Output of a DFT surrogate for possibly hypothetical materials (not first-principles results).

When the (010) surface of Mg2ZnSn3Au2 in No. 12 is calculated with ML-r²SCAN, the surface energy γ is 0.7 J m-2.
We ran ML-r2SCAN+D4 on the (0001) surface of Sb3AsTe6 in No. 160 and found that its surface energy γ is 0.1 J m-2.
When the (2-1-14) surface of RhICl2 in No. 151 is calculated with ML-r²SCAN, the surface energy γ is 0.2 J m-2.
When the (021) surface of Sn6Se5S in No. 3 is calculated with ML-r2SCAN+rVV10, the surface energy γ is 0.4 J m-2.
When the (100) surface of Ca6MnO8 in No. 225 is calculated with ML-r2SCAN+U, the surface energy γ is 0.8 J m-2.
We ran ML-r²SCAN on the (110) surface of Sr6LiAgB3P7 in No. 229 and found that its surface energy γ is 0.7 J m-2.
We ran ML-GGA-PBEsol on the (10-14) surface of Au2GaSi2 in P-3m1 and found that its surface energy γ is 0.7 J m-2.
When the (112) surface of Mg2Pd2Ga in No. 71 is calculated with ML-r²SCAN, the surface energy γ is 1.1 J m-2.
When the (210) surface of HoScGa in No. 62 is calculated with ML-r²SCAN, the surface energy γ is 1.3 J m-2.
We ran ML-r2SCAN+rVV10 on the (010) surface of Ni2TeS in Pmn21 and found that its surface energy γ is 0.5 J m-2.
When the (102) surface of MgHgZn2Se4 in I-42m is calculated with ML-r²SCAN, the surface energy γ is 0.4 J m-2.
We ran ML-r²SCAN on the (01-1) surface of Zn3Sb2Ir2O12 in P1 and found that its surface energy γ is 1.3 J m-2.
When the (001) surface of Ba2Mg3In5Ag9 in No. 111 is calculated with ML-r²SCAN, the surface energy γ is 0.7 J m-2.
When the (001) surface of K3Na3In7Te14 in No. 6 is calculated with ML-r2SCAN+rVV10, the surface energy γ is 0.3 J m-2.
When the (001) surface of Mg3Ag2As9 in No. 59 is calculated with ML-r²SCAN, the surface energy γ is 0.5 J m-2.
When the (11-22) surface of ThPd2 in No. 191 is calculated with ML-r2SCAN+rVV10, the surface energy γ is 1.5 J m-2.